Estimates, from a fitted model

# ML-estimated second-order elastic constant C33 [GPa]; ML-estimated formation enthalpy [eV/atom]
PdGaDy = 125 -0.92
Cr3Zn6Cs3P4O22 = 129 -2.34
SnMo5B2 = 369 -0.26
Ag3SbSe3 = 32.6 -0.18
HfP = 319 -1.44
Bi0.94Sb0.06 = 41.6 0.01
Fe4Dy8Ba5O21 = 218 -3.17
Pd0.0516Co0.8084Te (P63/mmc) = 125 -0.22
MoC = 818 -0.19
CuCsF3 = 73 -2.37
TaMg3Y6LiSe15 = 85 -1.77
DyNi1.98Rh0.02Ge2 = 200 -0.69
AlS = 38.1 -1.22
Zn0.01Be1.99SiO4 (R-3, no. 148) = 389 -3.14
BiNb = 168 -0.08
Hf3Sb4Pd4 = 168 -0.76